* CsCa7Zr7HO22 [P-1, No. 2]: ML-HSE06 refractive index 1.86